# A fitted model's guesses for real and hypothetical materials

With ML-r2SCAN with HSE06 band edges, we obtain for La3Se4 on a ZnO (0001) substrate (remark: this method failed a lab check) an n-SBH of -0.82 eV.

Calculations on a-Sn–In–Zn–Si–O (24.1 at.% Sn, 4.6 at.% In, 3.9 at.% Zn, 2.8 at.% Si and 64.6 at.% O) with ML-r2SCAN+rVV10 (remark: a learned potential made the glass) yield a mass per unit volume of 6.23 g/cc.

Calculations on a Cu3Ga electrode on HfO2 with ML-r2SCAN meta-GGA (remark: a learned potential made the glass) yield a work of separation W_sep without relaxation of 0.99 J m-2.

Calculations on the PbTiO3/AgNb0.25Sb0.75O3 interface grown on BiAl0.25Sc0.75O3(001) with an ML model of a dielectric-dependent hybrid + spin-orbit coupling (remark: this method failed a lab check) yield a VBO (PbTiO3 relative to AgNb0.25Sb0.75O3) of 0.61 eV.

Calculations on the Hg0.25Cd0.6875Mg0.0625Te/HgCdTe (43.75% Hg) interface grown on CdTe(110) with ML-HSE06 + spin-orbit coupling (remark: this method failed a lab check) yield a CBO (Hg0.4375Cd0.5625Te relative to Hg0.25Cd0.6875Mg0.0625Te) of -0.26 eV.

Calculations on Mg vacancy hopping in rhombohedral V9MgCl (R-3m) (ion charge: 2, path: the easiest) with ML-r2SCAN on a learned potential's paths yield a migration energy of 0.80 eV.

With ML-r2SCAN meta-GGA, we obtain for tetragonal AlFeBa2AsO3 (P4/nmm) an estimated Eg of 0.04 eV.

With ML-r2SCAN on a learned potential's paths, we obtain for B vacancy hopping in tetragonal Ga2TaZrB2 (P42/mmc) (path: the easiest) a migration energy of 2.14 eV.

With ML-r2SCAN with hybrid band edges, we obtain for ScHfO3/Ge (remark: a learned potential made the glass; this method failed a lab check) a conduction band offset (ScHfO3 relative to Ge) of 2.69 eV.

Calculations on tetragonal Ni16Ga12In3CdTi2 (P4/mmm) with ML-r2SCAN+rVV10 yield a rigidity modulus of 48.6 GPa.

Calculations on a Be_{Cs} center in orthorhombic BeGdCsTe3 (Cmcm) with ML-r2SCAN with HSE06 band edges (remark: further charges may be stable) yield an acceptor ionization energy (0/−1) of 1.40 eV.

With ML-HSE06 + spin-orbit coupling, we obtain for the InAlAs (43.75% In)/AlAsSb (56.25% Sb) interface grown on In0.75Al0.25As(001) (remark: this method failed a lab check) a VBO (In0.4375Al0.5625As relative to AlAs0.4375Sb0.5625) of -0.22 eV.

With ML-r2SCAN meta-GGA, we obtain for an isolated Cu solute atom in cubic Mn (Fm-3m) a solution energy E_sol (elemental solute reference) of 0.03 eV.

With ML-HSE06 with spin-orbit coupling where it matters, over all directions, we obtain for rhombohedral Tl8Si5O14 (R-3c) (carriers: electrons) a me* of 0.77 mₑ.

With ML-r2SCAN meta-GGA, we obtain for the (211) surface of TiO2 (Fm-3m) (from the bulk band edges) an ionization potential (IP) of 7.22 eV.

Calculations on a-Y–B–Al–O (19.2 at.% Y, 18.4 at.% B, 2.4 at.% Al and 60 at.% O) with ML-r2SCAN meta-GGA (remark: a learned potential made the glass) yield a static relative permittivity of 11.5.

Calculations on Ca3Mg3Co4O14 (Cmc21) with ML-r2SCAN+U yield an estimated Eg of 0.78 eV.

With ML-r2SCAN with HSE06's shift, we obtain for a-Al–Nb–O (17.1 at.% Al, 16.4 at.% Nb and 66.6 at.% O) (remark: a learned potential made the glass; this method failed a lab check) an estimated Tauc gap energy ET of 4.35 eV.

With ML-r2SCAN with HSE06 band edges, we obtain for V3Pd on a 4H-SiC (0001) substrate (remark: this method failed a lab check) an n-SBH of 0.97 eV.

Calculations on Pr2ZrSe5 (Pnma) with ML-r2SCAN+rVV10 yield a rigidity modulus of 38.8 GPa.

With ML-GGA-PBEsol, we obtain for hexagonal MnSi (P6/mmm) an electron-phonon resistivity at 300 K of 27.9 μΩ·cm.

Calculations on monoclinic TcAl6Sr3O14 (P21/c) with ML-HSE06 hybrid DFT yield an estimated Eg of 3.76 eV.

Calculations on P-3m1 Sc2C(01-11) on Fm-3m SrO(100) with ML-r2SCAN+rVV10 with HSE06 band edges (remark: this method failed a lab check) yield an n-SBH of 0.42 eV.

With ML-r2SCAN+rVV10, we obtain for a-Zr–Hf–Y–O–N (21.4 at.% Zr, 11.1 at.% Hf, 7.1 at.% Y, 30.2 at.% O and 30.2 at.% N) (remark: a learned potential made the glass) a formation energy per atom of -2.68 eV/atom.